Learned estimates of DFT results.

[an ML model of the study of a defect (r2SCAN, against HSE06's band edges)] barium tetragermanate [P321], vanadium replacing germanium (remark: further charges may be stable): defect's formation energy in mid-gap, under the growth that favours it = 0.02 eV
[ML-r2SCAN+rVV10 with HSE06 band edges] BaMgSiS4 [P2_1/m], silicon on the magnesium site, Δμ at the growth limit of lowest defect ΔH_f (remark: further charges may be stable): formation energy with Fermi level in mid gap = 1.48 eV
[ML-r2SCAN+rVV10 with HSE06 band edges] MgCd2SeTe2 [Cmc2_1], interstitial hydrogen, Δμ at the growth limit of lowest defect ΔH_f (remark: further charges may be stable): formation energy with Fermi level in mid gap = 1.87 eV
[an ML model of the study of a defect (r2SCAN, against HSE06's band edges)] Ba5Ge2N6 [C2/c], lithium replacing germanium (remark: further charges may be stable): defect's formation energy in mid-gap, under the growth that favours it = 2.08 eV
[ML-r2SCAN+rVV10 with HSE06 band edges] ordered MgGa2Sb3.5P0.5 [P-1], phosphorus on the gallium site, Δμ at the growth limit of lowest defect ΔH_f (remark: further charges may be stable): formation energy with Fermi level in mid gap = 1.92 eV
[ML-r2SCAN+rVV10 with HSE06 band edges] indium arsenide [P6_3mc], sulfur replacing arsenic, Δμ at the growth limit of lowest defect ΔH_f (remark: further charges may be stable): formation energy with Fermi level in mid gap = -0.10 eV
[ML-r2SCAN+rVV10 with HSE06 band edges] K2NaErCl6 [Fm-3m], erbium on the sodium site, Δμ at the growth limit of lowest defect ΔH_f (remark: further charges may be stable): formation energy with Fermi level in mid gap = -2.18 eV
[ML-r2SCAN with HSE06 band edges] Nb2NiRuSn2 [I-42d], indium replacing tin, Δμ at the growth limit of lowest defect ΔH_f (remark: further charges may be stable): formation energy with Fermi level in mid gap = 0.82 eV
[ML-r2SCAN with HSE06 band edges] Ba2SrO3 [Immm], interstitial carbon, Δμ at the growth limit of lowest defect ΔH_f (remark: further charges may be stable): formation energy with Fermi level in mid gap = 2.21 eV
[an ML model of the study of a defect (r2SCAN, against HSE06's band edges)] Na6Si2GeP6 [Ibam], In on Si's site (remark: further charges may be stable): defect's formation energy in mid-gap, under the growth that favours it = 0.80 eV
[ML-r2SCAN+rVV10 with HSE06 band edges] Sm3Au3Bi4 [I-43d], Eu on Bi's site, in the growth that favours it most (remark: further charges may be stable): formation energy with Fermi level in mid gap = 1.83 eV
[ML-r2SCAN+rVV10 with HSE06 band edges] kesterite Ag2ZnSnTe4, thulium replacing zinc, Δμ at the growth limit of lowest defect ΔH_f (remark: further charges may be stable): formation energy with Fermi level in mid gap = 1.47 eV
[ML-r2SCAN+rVV10 with HSE06 band edges] Li2CdSiTe4 [I-42m], silicon vacancy defect, Δμ at the growth limit of lowest defect ΔH_f (remark: further charges may be stable): formation energy with Fermi level in mid gap = 2.21 eV
[an ML model of the study of a defect (r2SCAN, against HSE06's band edges, with one trapped carrier's self-interaction removed)] lithium tantalate [R3c], tungsten replacing tantalum (remark: further charges may be stable): defect's formation energy in mid-gap, under the growth that favours it = -0.71 eV
[ML-r2SCAN+rVV10 with HSE06 band edges] ZnBeSe2 [Pm], selenium on the zinc site, Δμ at the growth limit of lowest defect ΔH_f (remark: further charges may be stable): formation energy with Fermi level in mid gap = 1.89 eV
[ML-r2SCAN+rVV10 with HSE06 band edges] ordered Bi2Te1.5Se1.5 [R3m], tellurium vacancy defect, Δμ at the growth limit of lowest defect ΔH_f (remark: further charges may be stable): formation energy with Fermi level in mid gap = 0.86 eV